cubic TaCoSr₂O₆ (Fm3̄m), chlorine atom occupying an oxygen lattice site (Cl(O)) / ML-HSE06 (remark: further charges may be stable) / (+/0) thermodynamic transition level above the valence band edge: 2.67 eV
orthorhombic In₂Sr₂S₅ (Immm), tin atom occupying an indium lattice site (Sn(In)) / ML-r²SCAN with HSE06 band edges (remark: further charges may be stable) / (+/0) thermodynamic transition level above the valence band edge: 1.32 eV
monoclinic BaZn₂P₂O₈ (P2₁/c), nitrogen atom occupying an oxygen lattice site (N(O)) / ML-HSE06 (remark: further charges may be stable) / (+/0) thermodynamic transition level above the valence band edge: 0.91 eV
Mg3HgO4 (Cmmm), F on O's site / ML-r²SCAN with HSE06 band edges (remark: further charges may be stable) / (+/0) thermodynamic transition level above the valence band edge: 2.12 eV
trigonal gallium phosphate (P3₁21), hydrogen at an interstitial site (Hᵢ) / ML-r²SCAN with HSE06 band edges (remark: further charges may be stable) / (+/0) thermodynamic transition level above the valence band edge: 4.75 eV
cubic ordered Cd₀.₇₅Zn₀.₂₅Se (P4̄3m), indium atom occupying a cadmium lattice site (In(Cd)) / ML-HSE06 (remark: further charges may be stable) / (+/0) thermodynamic transition level above the valence band edge: 1.70 eV
monoclinic AgAsO₃ (Cm), silver interstitial (Agᵢ) / ML-HSE06 (remark: further charges may be stable) / (+/0) thermodynamic transition level above the valence band edge: 1.92 eV
Mg4Nb2O9 (P-3c1), Co on O's site / ML-HSE06 (remark: further charges may be stable) / (+/0) thermodynamic transition level above the valence band edge: 3.45 eV
olivine-type Mg₂GeS₄, sulfur vacancy (V(S)) / ML-DD-RSH-CAM (remark: further charges may be stable) / (+/0) thermodynamic transition level above the valence band edge: 1.66 eV
orthorhombic sodium monophosphide (P2₁2₁2₁), gallium atom occupying a phosphorus lattice site (Ga(P)) / ML-r²SCAN with HSE06 band edges (remark: further charges may be stable) / (+/0) thermodynamic transition level above the valence band edge: 0.22 eV
orthorhombic magnesium germanium nitride (Pna2₁), terbium atom occupying a magnesium lattice site (Tb(Mg)) / ML-HSE06 (remark: further charges may be stable; 4f levels left out) / (+/0) thermodynamic transition level above the valence band edge: 4.03 eV
monoclinic P₂Sn₂O₉ (Cc), aluminum atom occupying an oxygen lattice site (Al(O)) / ML-DD-RSH-CAM (remark: further charges may be stable) / (+/0) thermodynamic transition level above the valence band edge: 5.57 eV